C3N3Br3 (space group C2/c)
functional: ML-r2SCAN+rVV10
effective mass of a hole (m*_h): 4 m0

Ru3Na11ICl4F18 (space group No. 1)
functional: ML-r2SCAN meta-GGA
effective mass of a hole (m*_h): 30 m0